# Approximate values from a learned model for known or invented materials

Within ML-r²SCAN+rVV10, non-crystalline Zr0.83W0.13Si0.04O2.13 (remark: a learned potential made the glass) is found to have a density of 5.60 g/cm³.
Ra12SnMo8C3O36 (space group No. 99) was studied in ML-r²SCAN+U, where its hole mass equals 6.5 m_e.
Within ML-DFT-r2SCAN, Sr3Ir/amorphous Al2O3, interfacial oxygen 7 nm⁻² (remark: a learned potential made the glass; this method failed a lab check) is found to have an effective work function of 3.27 eV.
Vanadium replacing copper in PbCu16Zn8Ge7S32 (space group No. 81) (at the defect's most favorable μ limit) was studied in ML-r²SCAN with HSE06 band edges (remark: further charges may be stable), where its formation energy with Fermi level in mid gap equals 2.05 eV.
the LiTaO3(11−20)/NiAl(110) interface was studied in ML-r²SCAN+rVV10 with HSE06 band edges, where its electron barrier equals 1.14 eV.
An oxygen-site vacancy (V_O) in Sr3ZrO5 (space group No. 187) was studied in ML-DD-RSH-CAM (remark: further charges may be stable), where its transition level above valence band (0/-1) equals 5.29 eV.
Within ML-TASK, Li4ZnN3H3 (space group No. 44) is found to have a predicted band gap of 3.63 eV.
Sr2MgAl4Sn3 (space group P-4m2) was studied in ML-DFT-r2SCAN, where its plasma frequency equals 4.65 eV.
The (11-22) facet of CaPtTeO6 (space group No. 149) was studied in ML-DFT-r2SCAN, where its ionization potential equals 6.04 eV.
Within an ML model of a dielectric-dependent hybrid+SOC, the interface of BaTiO3 with Sr0.5Pb0.5Zr0.75Ti0.25O3, (001) orientation, at the in-plane lattice constant of PbZr0.75Ti0.25O3 (remark: this method failed a lab check) is found to have a hole barrier from the first layer into the second of -0.49 eV.
Within ML-DFT-r2SCAN, In3Ni4B3Pt2 (space group No. 160) is found to have a formation energy of -0.25 eV per atom.
Within ML-DFT-HSE06, AgVB2O6 (space group Cmc21) is found to have a predicted band gap of 2.93 eV.
Within ML-DFT-r2SCAN, MgMnPd6 (space group No. 123) is found to have a shear modulus of 50 GPa.
CuSc2GaO5 (space group No. 187) was studied in ML-DFT-HSE06, where its predicted band gap equals 3.05 eV.
Within ML-r²SCAN+rVV10, NaLi3Bi4 (space group P4/mmm) is found to have a mean linear thermal expansion at 300 K of 27.3 ppm/K.
The (010) surface of Sm2Mo3O12 (space group C2/c) was studied in ML-DFT-r2SCAN (remark: 4f levels left out), where its ionization potential equals 7.96 eV.
P4/mbm Hf3Ge2(110) on P-1 Fe3Al2Si3(001) was studied in ML-r²SCAN+rVV10 (remark: this method failed a lab check), where its work of separation equals 4.15 J/m².
non-crystalline In0.09Te0.8Se0.11 was studied in ML-r²SCAN with HSE06's shift (remark: a learned potential made the glass; this method failed a lab check), where its predicted Tauc gap equals 0.58 eV.
The (110) surface of Nb2Ru2BiAs (space group Pm) was studied in ML-DFT-r2SCAN, where its ionization potential equals 4.08 eV.
Within an ML model of the study of a defect (r²SCAN, against HSE06's band edges), hydrogen in an interstitial position (H_i) in ZnBeTe2 (space group No. 26) (remark: further charges may be stable) is found to have a defect's formation energy in mid-gap, under the growth that favours it of 1.42 eV.
Within ML-DFT-r2SCAN, the (111) facet of HfPt7 (space group No. 225) is found to have a work function of 5.31 eV.
Mg9Si14Ni6P3 (space group No. 122) was studied in ML-DFT-r2SCAN, where its formation energy equals -0.32 eV per atom.
KNO3(11-20) (R3m) on MoSe2(0001) (P63/mmc), lattice match 2 was studied in ML-r²SCAN+rVV10 with HSE06 band edges, where its valence offset (film less substrate) equals -2.41 eV.
Sr3ErAlO6 (space group No. 167) was studied in ML-r²SCAN+rVV10, where its bulk modulus equals 126 GPa.
Within ML-DFT-r2SCAN, HfZrSnO6 (space group No. 33) is found to have a static dielectric constant of 18.5.
Within ML-DFT-r2SCAN, amorphous Ti55Sb33La12 oxynitride with 35% N (remark: a learned potential made the glass) is found to have a formation energy of -1.95 eV/atom.
Within ML-DFT-r2SCAN, the (110) facet of FrCo4Cl9 (space group No. 88) is found to have an adsorption energy of N by r2SCAN of 2.44 eV.
monolayer WSe2 in contact with Ru(0001) was studied in ML-r²SCAN+rVV10 with HSE06 band edges (remark: this method failed a lab check), where its electron barrier equals 0.84 eV.
Within ML-HSE06+D3, NdMg3IO4 (space group No. 1) (remark: 4f levels left out) is found to have a predicted band gap of 3.74 eV.
Within an ML model of a dielectric-dependent hybrid+SOC, the interface of PbSnO3 with LaAlO3, (001) orientation, at the in-plane lattice constant of K0.5Ag0.5Ta0.75Sb0.25O3 (remark: this method failed a lab check) is found to have an electron barrier from the first layer into the second of 1.67 eV.
Within ML-DFT-r2SCAN, Y2Au3Ge4Si2 (space group No. 65) is found to have a bulk modulus of 100 GPa.
Within ML-DFT-r2SCAN, Ag12Se2S4F3 (space group No. 63) is found to have a shear modulus of 11.8 GPa.